Values estimated by a neural network (not simulated directly):

At the ML-r2SCAN meta-GGA level, CdY₂Si₂S₈ (space group Cc, #9) shows an elastic shear modulus of 18 GPa.
According to ML-r2SCAN meta-GGA, AlGaN₂(0001) contacted by Ru has a γ_int of 2.4 J/m2.
At the ML-r2SCAN+rVV10 with HSE06 band edges level, 1L-PdSe₂ in contact with Pb(111) (remark: this method failed a lab check) shows an n-type SBH of 0.7 eV.
According to ML-HSE06 hybrid DFT, C₃H₄CsCl₃O₄ (space group C2/m, #12) has an estimated Eg of 5.7 eV.